Be<sub>3</sub>Se<sub>2</sub>S [Cc] / ML-r2SCAN+rVV10 and r2SCAN / maximum effective transverse piezoelectric coefficient e<sub>31</sub>,f: 0.210 C/m2
La<sub>2</sub>Pt<sub>2</sub>Ga [Cmmm] / ML-r2SCAN / SOC-corrected cohesive energy: 5.22 eV per atom